Estimates, from a fitted model

# ML-estimated Debye temperature [K]; ML-estimated incompressibility [GPa]; ML-estimated formation enthalpy [eV/atom]; ML-estimated melting point [K]; ML-estimated total thermal conductivity [W/(m K)]
MgAl0.69Zn0.31Ge: 370 62 -0.22 1000 9
NaPd2As2: 240 79 -0.47 1100 24
AgAlGe2O6: 460 122 -2.05 1400 2.9
GaWRhBr: 190 65 -0.41 1200 6.7
Li3InSe3 [P21/c]: 250 31.1 -1.16 1100 2.1
hexagonal PrRhIn [No. 189]: 210 87 -0.71 1500 12
KV(NO4)2: 290 20.0 -1.02 580 1.5
RbCeCuSe3: 180 29.9 -1.46 1300 1.1